Q: What does ML-r2SCAN+rVV10 give for the (10-1) surface of Tl3F8 (space group P21/c)?
A: The estimated surface band gap is 1.41 eV.

Q: What does ML-r2SCAN+rVV10 give for the GaSb (10-10) surface (space group P6_3mc)?
A: The estimated surface band gap is 0.40 eV.